Estimates, from a fitted model

Columns: ML-estimated volume per atom [Å³]; ML-estimated total thermal conductivity [W/(m K)]; ML-estimated shear modulus [gigapascals]; ML-estimated bulk modulus K [gigapascals]
ClMnN2Sb 17.3 2.7 29.6 52
BaCr0.6Rh1.4O4 13.2 3.0 49.5 123
Sr6Y2Ti4O17 (P63/mmc) 13.5 2.2 79 131
GaHO14P4Sr2 11.9 1.5 39.3 72
Ag9F4H4O 13.3 0.9 12.0 54
CoH6Hf7O4 10.6 18 81 166
MgO9Sb2Sr3 12.8 2.7 70 135
AsO3Rb 17.5 2.2 14.7 28.2
B3RuCl3O6 (P63/m) 15.8 4.7 14.3 19.2
AsPd5Si 14.8 22 52 164
Cl5La3O12SiTe4 18.1 1.1 22.8 49.0
SrLi2Mg2Si2 21 2.2 33.8 44.5
Eu4OP2 25 1.6 34.3 58
K3CaCu2Au2F15 15.3 1.0 15.1 32.7
BaCa2Si3 26 3.1 33.8 48.0
O6Rb2Si2Zn 15.4 1.7 29.6 53
Sc4Mn13Sb2Si2O28 11.8 2.5 54 144
AuP2Sm 19.3 12 45.2 100
AsN15Na3Se 15.8 1.7 10.0 21.0
NaZnC3N3 18.5 2.5 6.6 20.3
orthorhombic Au5Na7O2 (Immm) 20 10 17.3 40.7
Bi5Pr2Sn 30 8 19.5 54
Ag2GaNa 18.8 64 20.0 56
F6MgPt 12.3 3.5 29.2 31.5
Mn3O17P4Pb2 12.5 2.2 39.5 66
Os7Zn16 14.1 20 71 168
Cu3Li2Pb3S16Sb7 23 0.61 20.3 37.5
BF22Li3Na4Sn3 12.7 1.8 16.9 32.5
Cs2Mn2Zn4Si4O15 14.9 2.0 29.4 75
NdMn2Ge2 18.3 4.1 56 89
BrMnO2Sb 18.8 1.5 20.3 42.7
B2Cu2Se5 18.3 2.9 29.2 61